Predictions of a model fitted to DFT for known or invented materials

* CsRb2MgF5 in P4/mbm: ML-DFT-r2SCAN highest LO phonon frequency at Γ 534 1/cm
* CuFe4O5 in P3m1: ML-DFT-r2SCAN highest LO phonon frequency at Γ 641 1/cm
* RhNbO4 in Cmcm: ML-DFT-r2SCAN highest LO phonon frequency at Γ 882 1/cm
* Ba3Bi2Te2S4 in R-3m: ML-r2SCAN+rVV10 highest LO phonon frequency at Γ 277 1/cm
* KAuS in Pnma: ML-r2SCAN+rVV10 highest LO phonon frequency at Γ 359 1/cm
* CsNi(CO2)3 in R3: ML-DFT-r2SCAN highest LO phonon frequency at Γ 1726 1/cm
* Ga2Se2S in I4_1md: ML-r2SCAN+rVV10 highest LO phonon frequency at Γ 394 1/cm
* Cs2ThW3O12 in R-3m: ML-DFT-r2SCAN highest LO phonon frequency at Γ 927 1/cm
* Li4SnSeO6 in P2_1/c: ML-DFT-r2SCAN highest LO phonon frequency at Γ 752 1/cm
* MgCuScS3 in Cmcm: ML-DFT-r2SCAN highest LO phonon frequency at Γ 378 1/cm
* AgMgAsO4 in I-4: ML-DFT-r2SCAN highest LO phonon frequency at Γ 882 1/cm
* ErTaSe2O2 in C2/m: ML-DFT-r2SCAN highest LO phonon frequency at Γ 794 1/cm
* Fe3Al7O13Cl in R3c: ML-r2SCAN+U highest LO phonon frequency at Γ 857 1/cm
* MnCd3Ge8Te5Se7 in P-1: ML-r2SCAN+rVV10 highest LO phonon frequency at Γ 236 1/cm
* NiZn5O12 in P-1: ML-r2SCAN+U+rVV10 highest LO phonon frequency at Γ 967 1/cm
* FrAg2PdF5 in P4/mbm: ML-DFT-r2SCAN highest LO phonon frequency at Γ 534 1/cm
* Ho3Cd2InS8 in Pnma: ML-DFT-r2SCAN highest LO phonon frequency at Γ 350 1/cm
* CsSe2 in P1: ML-r2SCAN+rVV10 highest LO phonon frequency at Γ 261 1/cm
* C4H9FNO3P in P212121: ML-DFT-r2SCAN highest LO phonon frequency at Γ 3430 1/cm
* NaF in Pm-3m: ML-DFT-r2SCAN highest LO phonon frequency at Γ 388 1/cm
* Ir2Cu(SO4)2(TeO3)2 in P-1: ML-DFT-r2SCAN highest LO phonon frequency at Γ 1170 1/cm
* Rb2CoAs2 in Cmcm: ML-r2SCAN+rVV10 highest LO phonon frequency at Γ 309 1/cm
* BaCuPSe4 in I-4: ML-r2SCAN+rVV10 highest LO phonon frequency at Γ 417 1/cm
* RbYS2 in P3: ML-r2SCAN+rVV10 highest LO phonon frequency at Γ 317 1/cm
* Au2HfTe2S in C2/m: ML-DFT-r2SCAN highest LO phonon frequency at Γ 320 1/cm
* RaB5O7F3 in Cmc2_1: ML-DFT-r2SCAN highest LO phonon frequency at Γ 1509 1/cm
* Li6Mn2O7 in P-1: ML-DFT-r2SCAN highest LO phonon frequency at Γ 771 1/cm
* ScWN3 in Ama2: ML-DFT-r2SCAN highest LO phonon frequency at Γ 1005 1/cm
* Cs3GaO3 in P21/c: ML-r2SCAN+rVV10 highest LO phonon frequency at Γ 640 1/cm
* ZnSc2S4 in I-4: ML-DFT-r2SCAN highest LO phonon frequency at Γ 403 1/cm
* RhSbO3 in R-3c: ML-DFT-r2SCAN highest LO phonon frequency at Γ 639 1/cm
* C10H12O14Y2 in P-1: ML-r2SCAN+rVV10 highest LO phonon frequency at Γ 3579 1/cm